Estimates from a network trained on simulations for real and hypothetical materials (not simulated directly).

Within ML-r2SCAN+rVV10 and r2SCAN, MoOS [No. 186] is found to have a max. thickness-shear k² of 1.4 %.